Within ML-r2SCAN, Fe3 Ga1 Mn4 Pd16 (P4/mmm) is found to have an unscreened plasma frequency of 4.13 eV.